Properties predicted by machine learning for possibly hypothetical materials (not calculations):

Formula, Space group, System, Functional, Work function φ [eV]
cubic HfLa₇(331), Fm3̄m, -, ML-r2SCAN, 2.95
Na3Ta8O12, C2/m, (13-3) surface, ML-r2SCAN, 2.94
hexagonal Hf₂CSn(0001), P6₃/mmc, -, ML-r2SCAN, 4.81
cubic TaFe₂Si(110), Fm3̄m, -, ML-r2SCAN, 4.54